# Learned estimates of DFT results for real and hypothetical materials

ML-r²SCAN predicts that niobium disilicide on β-Ga₂O₃(100) has an interfacial energy per unit area (γ_int) of 1.02 J/m2. ML-r²SCAN predicts that Hf5Ga3 on β-Ga2O3(100) has an interfacial energy per unit area (γ_int) of -2.24 J/m2. ML-r²SCAN gives rhodium silicide on H-terminated diamond(001) an interfacial energy per unit area (γ_int) of 1.86 J/m2. ML-r²SCAN gives Pt₂Ga₃ on gallium nitride (10-10) an interfacial energy per unit area (γ_int) of 1.29 J/m2. ML-r²SCAN predicts that Ti2Pd on InP(001) has an interfacial energy per unit area (γ_int) of -0.42 J/m2. ML-r²SCAN predicts that Pt₂Ga₃ on silicon(110), with Bi segregated at the interface has an interfacial energy per unit area (γ_int) of 0.81 J/m2. ML-r²SCAN gives nickel monoaluminide on AlGaSb₂(110) an interfacial energy per unit area (γ_int) of 1.15 J/m2. ML-r²SCAN predicts that RuGa on Ga₂AsP(001) has an interfacial energy per unit area (γ_int) of 0.84 J/m2.